Properties predicted by machine learning (not simulated directly)

When a cubic Ta$_{3}$Al$_{2}$C (100)/cubic BaS (100) stack is calculated with ML-r2SCAN+rVV10 with HSE06 band edges (remark: this method failed a lab check), the n-SBH is 0.34 eV.
We ran ML-DFT (r2SCAN) on Rb2KPaO4 in P2/m and found that its hole eff. mass is 2.50 m0.